Output of a DFT surrogate for real and hypothetical materials (not first-principles results).

[ML-DFT (r2SCAN)] largely disordered Ru3W on amorphous HfO2 (remark: a learned potential made the glass): unrelaxed work of separation = 2.26 J/m2
[ML-DFT (r2SCAN)] crystalline Pt3Tc on amorphous HfO2 (remark: a learned potential made the glass): unrelaxed work of separation = 1.82 J/m2
[ML-DFT (r2SCAN)] crystalline Re gate on a-HfSiO4 (remark: a learned potential made the glass): unrelaxed work of separation = 1.24 J/m2
[ML-DFT (r2SCAN)] largely disordered Al3Ir gate on a-HfO2 (remark: a learned potential made the glass): unrelaxed work of separation = 2.64 J/m2
[ML-DFT (r2SCAN)] crystalline Tc3Ir gate on a-ZrO2, interfacial oxygen 7 nm⁻² (remark: a learned potential made the glass): unrelaxed work of separation = 2.25 J/m2
[ML-DFT (r2SCAN)] AlC gate on a-HfO2 (remark: a learned potential made the glass): unrelaxed work of separation = 2.83 J/m2
[ML-DFT (r2SCAN)] crystalline HfNbN2 gate on a-ZrO2 (remark: a learned potential made the glass): unrelaxed work of separation = 1.81 J/m2
[ML-DFT (r2SCAN)] crystalline W3ZrC4 gate on a-ZrO2, interfacial oxygen 2 nm⁻² (remark: a learned potential made the glass): unrelaxed work of separation = 3.59 J/m2